Crystal & Space group & Functional & Density ρ [g/cm^3] \\
\hline
VPt2Al8 & C2/m & ML-r2SCAN & 6.38 \\
Y$_2$Fe$_2$Hf & Immm & ML-PBEsol & 8.03 \\
VNbO$_5$ & Pnna & ML-r2SCAN & 3.66 \\
KP(CO$_3$)$_2$ & Pmc2$_1$ & ML-r2SCAN & 2.20 \\